Predictions of a model fitted to DFT for real and hypothetical materials (not calculations):

We ran ML-RPBE on the (001) NiPt₅SnGe surface (Pm, #6) and found that its RPBE ΔE_ads(*C) is 2.66 eV.

When Ba5(BO3)3F (P6122) is calculated with ML-r2SCAN meta-GGA, the ε∞ is 2.99.

When P6₃/mmc AuSn(0001) deposited on R-3m KLuS₂(0001) is calculated with ML-r2SCAN+rVV10 with HSE06 band edges (remark: this method failed a lab check), the Schottky barrier to the conduction band is 2.85 eV.

When KBr(001) with a CuAu(101) overlayer is calculated with ML-r2SCAN+rVV10 (remark: this method failed a lab check), the work of separation is 0.44 J m⁻².

We ran ML-r2SCAN with HSE06 band edges on the RhAs/InAlP₂(110) interface (remark: this method failed a lab check) and found that its Schottky barrier to the conduction band is 1.15 eV.

When V_O⁰ in LiLaPdO₃ (P-1, #2) (O-rich) is calculated with ML-r2SCAN meta-GGA, the E_f is 2.89 eV.

When Co₃Te₄RhS₄ (Pmmn, #59) is calculated with ML-r2SCAN meta-GGA, the r2SCAN plasma frequency is 2.14 eV.

We ran ML-r2SCAN+rVV10 on the 1L MoSi₂N₄/Td-WTe₂ interface and found that its Wad (unrelaxed) is 0.26 J m⁻².

When the (001) Zn₃InN₃ surface (P4₂/nmc, #137) is calculated with ML-r2SCAN meta-GGA, the E_vac − EF is 4.18 eV.

We ran ML-r2SCAN+rVV10 with HSE06 band edges on the 1L GaS/Zn(0001) interface (remark: this method failed a lab check) and found that its Schottky barrier to the conduction band is 0.64 eV.

We ran ML-r2SCAN meta-GGA on amorphous Co45Y40Hf15 (remark: a learned potential made the glass) and found that its formation energy relative to the pure elements is 0.01 eV/atom.

We ran ML-r2SCAN+rVV10 and HSE06 on C₄H₂N₄S₄ (P-3m1, #164) and found that its low-frequency dielectric constant is 4.66.